Crystal, Theory, Remark, Metal gate effective work function [eV]
a-HfO₂ with a CdPt metal gate, ML-r2SCAN meta-GGA, a learned potential made the glass; this method failed a lab check, 4.26
a-HfO₂ with a ZnPb metal gate, ML-r2SCAN meta-GGA, a learned potential made the glass; this method failed a lab check, 4.00
"a-HfSiO₄ with a crystalline ZrC metal gate, with 4.5 interfacial O atoms per nm²", ML-r2SCAN meta-GGA, a learned potential made the glass; this method failed a lab check, 3.85
a-HfO₂ with a largely disordered Zr₃Os metal gate, ML-r2SCAN meta-GGA, a learned potential made the glass; this method failed a lab check, 3.56
Mo3Ir on amorphous Al2O3 with 4.5 O/nm² between them, ML-r2SCAN meta-GGA, a learned potential made the glass; this method failed a lab check, 4.71
crystalline Ta3Al on amorphous ZrO2 with 2 O/nm² between them, ML-r2SCAN meta-GGA, a learned potential made the glass; this method failed a lab check, 3.74
crystalline MoIrN2 on amorphous Al2O3, ML-r2SCAN meta-GGA, a learned potential made the glass; this method failed a lab check, 4.50
"a-Al₂O₃ with a crystalline Mo₃HfN₄ metal gate, with 2 interfacial O atoms per nm²", ML-r2SCAN meta-GGA, a learned potential made the glass; this method failed a lab check, 4.26
Ag3Cr on amorphous Al2O3, ML-r2SCAN meta-GGA, a learned potential made the glass; this method failed a lab check, 4.11
a-HfO₂ with an AgV metal gate, ML-r2SCAN meta-GGA, a learned potential made the glass; this method failed a lab check, 3.84
crystalline ReZr on amorphous HfSiO4 with 2 O/nm² between them, ML-r2SCAN meta-GGA, a learned potential made the glass; this method failed a lab check, 3.93
a-HfO₂ with a largely disordered Ta₃Mg metal gate, ML-r2SCAN meta-GGA, a learned potential made the glass; this method failed a lab check, 3.60
a-ZrO₂ with a largely disordered NiY metal gate, ML-r2SCAN meta-GGA, a learned potential made the glass; this method failed a lab check, 3.52
"a-Al₂O₃ with a Cd₃W metal gate, with 7 interfacial O atoms per nm²", ML-r2SCAN meta-GGA, a learned potential made the glass; this method failed a lab check, 4.98
a-SiO₂ with a crystalline MoNbC₂ metal gate, ML-r2SCAN meta-GGA, a learned potential made the glass; this method failed a lab check, 4.16
a-HfO₂ with a Mo₃Cd metal gate, ML-r2SCAN meta-GGA, a learned potential made the glass; this method failed a lab check, 3.82
"a-HfO₂ with a crystalline HfAlC₂ metal gate, with 2 interfacial O atoms per nm²", ML-r2SCAN meta-GGA, a learned potential made the glass; this method failed a lab check, 3.56
a-ZrO₂ with an Ir₃Ga metal gate, ML-r2SCAN meta-GGA, a learned potential made the glass; this method failed a lab check, 4.56
a-Al₂O₃ with a crystalline Ta₃MoN₄ metal gate, ML-r2SCAN meta-GGA, a learned potential made the glass; this method failed a lab check, 5.09
a-HfSiO₄ with an IrNb metal gate, ML-r2SCAN meta-GGA, a learned potential made the glass; this method failed a lab check, 4.25
a-HfO₂ with a largely disordered AgPb metal gate, ML-r2SCAN meta-GGA, a learned potential made the glass; this method failed a lab check, 4.08
a-Al₂O₃ with a Mo₃Ca metal gate, ML-r2SCAN meta-GGA, a learned potential made the glass; this method failed a lab check, 3.31
a-HfO₂ with a Ru₃Nb metal gate, ML-r2SCAN meta-GGA, a learned potential made the glass; this method failed a lab check, 4.17
crystalline Ta3HfN4 on amorphous HfSiO4, ML-r2SCAN meta-GGA, a learned potential made the glass; this method failed a lab check, 4.83
"a-Al₂O₃ with a La₃Ir metal gate, with 7 interfacial O atoms per nm²", ML-r2SCAN meta-GGA, a learned potential made the glass; this method failed a lab check, 3.18
a-HfO₂ with a crystalline Cu₃Ni metal gate, ML-r2SCAN meta-GGA, a learned potential made the glass; this method failed a lab check, 4.50
a-SiO₂ with a Ca₃Nb metal gate, ML-r2SCAN meta-GGA, a learned potential made the glass; this method failed a lab check, 3.00
a-ZrO₂ with a TiCu metal gate, ML-r2SCAN meta-GGA, a learned potential made the glass; this method failed a lab check, 3.83
a-HfO₂ with a Mo₃Ba metal gate, ML-r2SCAN meta-GGA, a learned potential made the glass; this method failed a lab check, 3.28
Zr3V on amorphous HfSiO4, ML-r2SCAN meta-GGA, a learned potential made the glass; this method failed a lab check, 3.93
"a-HfO₂ with a crystalline PtAlN₂ metal gate, with 7 interfacial O atoms per nm²", ML-r2SCAN meta-GGA, a learned potential made the glass; this method failed a lab check, 5.11
Co3V on amorphous HfSiO4, ML-r2SCAN meta-GGA, a learned potential made the glass; this method failed a lab check, 4.40